Approximate values from a learned model for possibly hypothetical materials (not simulated directly)

Formula & Symmetry & Case & Method & Remark & Result \\
\hline
melt-quenched amorphous B-Ca-Si-O (cation ratio B:Ca:Si = 45:28:27) & - & - & ML-r2SCAN+rVV10 & a learned potential made the glass & Young's modulus 58 GPa \\
La0.5Y0.5ScO3/Sr0.5Ca0.5ZrO3 on LaInO3(001) & - & - & an ML model of a dielectric-dependent hybrid + spin-orbit coupling & this method failed a lab check & electron barrier from the first layer into the second -0.73 eV \\
melt-quenched amorphous Si-Al-Y-O (cation ratio Si:Al:Y = 44:42:14) & - & - & ML-r2SCAN+rVV10 & a learned potential made the glass & formation energy -3.18 eV/atom \\
amorphous germanium-tellurium-selenium (11 at.% Ge, 4 at.% Te and 85 at.% Se) & - & - & ML-r2SCAN+rVV10 & a learned potential made the glass & density 4.27 g/cm³ \\
ScGeSe$_3$ (0001) surface & P-31m & - & ML-r2SCAN+rVV10 & - & ionization energy 6.38 eV \\
amorphous Si$_{18.5}$Al$_{14.9}$B$_{2.9}$O$_{63.7}$ & - & - & ML-r2SCAN+rVV10 & a learned potential made the glass & density 2.44 g/cm³ \\
RuIr$_8$Y$_3$ & R3m & - & ML-r2SCAN & - & plasma frequency 2.97 eV \\
LiCl·H$_2$O & Cmcm & - & ML-HSE06, on the structure from r2SCAN+U & - & electronic permittivity 2.52 \\
AuPO$_3$ (311) surface & Pmma & - & ML-r2SCAN+rVV10 & - & surface energy 0.42 J/m² \\
Zn2GeAs4 & Pnma & interstitial Tb & an ML model of the study of a defect (r2SCAN, against HSE06's band edges) & further charges may be stable & defect's formation energy in mid-gap, under the growth that favours it 3.52 eV \\
iron-zirconium-nickel-silicon glass (48 at.% Fe, 27 at.% Zr, 16 at.% Ni and 9 at.% Si) & - & - & ML-r2SCAN & a learned potential made the glass & density 7.22 g/cm³ \\
Sc$_4$S$_6$H$_2$Se & P1 & - & ML-vdW-DF-cx & - & formation energy -1.53 eV per atom \\
UCsSbO$_6$ & C2 & temperature: 300 & ML-r2SCAN & - & mean lattice thermal conductivity with one isotope of each element at 300 K by the Boltzmann equation in r2SCAN 1.50 W/(m K) \\
YGe$_2$MoRh$_5$ & P3m1 & Mo/Ge site exchange, charge: 0 & ML-r2SCAN & - & energy to exchange two nearby atoms 1.00 eV \\
amorphous Mo50Ba31Y19 oxide & - & - & ML-r2SCAN with HSE06's shift & a learned potential made the glass; this method failed a lab check & predicted Tauc gap 4.38 eV \\
PbHfO$_4$ & Cmmm & O vacancy diffusion, ion charge: -2, path: the easiest & ML-r2SCAN on a learned potential's paths & - & migration barrier 1.06 eV \\
crystalline OsW deposited on HfO$_2$ & - & - & ML-r2SCAN & a learned potential made the glass & unrelaxed work of separation 2.78 J/m² \\
ThFr$_2$Br$_6$ & P-62m & - & ML-r2SCAN & - & hole mass 3.4 m_e \\
amorphous Y$_{24.3}$Ti$_{13.1}$O$_{62.6}$ & - & - & ML-r2SCAN & a learned potential made the glass & static dielectric constant 21.2 \\
amorphous Si70Ge6Te24 & - & - & ML-r2SCAN+rVV10 & a learned potential made the glass & density 3.75 g/cm³ \\
Al$_{0.0625}$Ga$_{0.9375}$As$_{0.4375}$P$_{0.5625}$/Al$_{0.6875}$Ga$_{0.3125}$As heterojunction on a (001) GaAs substrate & - & - & ML-HSE06 + spin-orbit coupling & this method failed a lab check & electron barrier from the first layer into the second 0.02 eV \\
β-Al$_{0.5}$In$_{0.5}$GaO$_3$/β-Al$_{1.25}$Ga$_{0.75}$O$_3$ heterojunction on a (001) β-Al$_{0.25}$Ga$_{1.75}$O$_3$ substrate & - & - & an ML model of a dielectric-dependent hybrid + spin-orbit coupling & this method failed a lab check & hole barrier from the first layer into the second 0.47 eV \\
GaYF$_6$ & C2/m & - & ML-r2SCAN+rVV10 & - & predicted band gap 7.25 eV \\
EuSi2Ge2PbN4O4 & P2 & - & ML-r2SCAN & - & electronic permittivity 4.75 \\
MoIr3 on GaAs(110) & - & - & ML-r2SCAN with HSE06 band edges & this method failed a lab check & electron barrier 0.44 eV \\
InN(0001)A/PdF$_4$(110) interface & - & - & ML-r2SCAN+rVV10 with HSE06 band edges & - & valence offset (film less substrate) 0.93 eV \\
KNbO$_3$/Sr$_{0.5}$Pb$_{0.5}$Hf$_{0.75}$Sn$_{0.25}$O$_3$ heterojunction on a (001) LaScO$_3$ substrate & - & - & an ML model of a dielectric-dependent hybrid + spin-orbit coupling & this method failed a lab check & hole barrier from the first layer into the second -0.56 eV \\
Mn2Pt5Au & I4/mmm & (001) surface & ML-PBEsol & - & work function 5.06 eV \\
amorphous Ge$_{21.5}$Sc$_{11.5}$Ta$_{5.4}$O$_{37.6}$N$_{24}$ & - & - & ML-HSE06 & a learned potential made the glass & predicted gap with tail states 3.64 eV \\
amorphous SiO2/HfO2 with an oxide layer of 50% Nb and 50% Y & - & - & ML-r2SCAN & a learned potential made the glass; this method failed a lab check; the HfO2 is largely crystalline & threshold shift -0.198 V \\
Ag$_7$Ni$_7$HfTe$_{15}$ & Pnc2 & - & ML-r2SCAN+rVV10 & - & formation energy -0.17 eV per atom \\
Cu5GaO4 & P1 & neutral O vacancy, O-rich & ML-r2SCAN & - & formation energy 2.60 eV \\